Estimates, from a fitted model

# ML-estimated volume modulus [gigapascals]; ML-estimated total thermal conductivity [W/mK]; ML-estimated shear modulus μ [GPa]
Ge$_{0.8}$Sn$_{0.2}$: 70 7.9 40
PIrPd: 210 19 69
Mg2HgAs2: 54 1.5 23
SrYbGe4N7: 150 7.4 80
Pb$_3$H$_4$ (P4$_2$/mbc): 22 6.3 9
SbNbMn: 110 12 57
Zn$_{1.92}$N$_{0.1}$O$_4$C$_{0.94}$: 100 2.2 30
Se0.85S0.15: 14 1.1 9